| Crystal | Space group | Theory | Average lattice thermal conductivity κL at 300 K without isotope scattering (Boltzmann transport equation, r2SCAN) [W m-1 K-1] |
|---|---|---|---|
| Sn7MgSr8O16 | P-1 | ML-r2SCAN | 2.21 |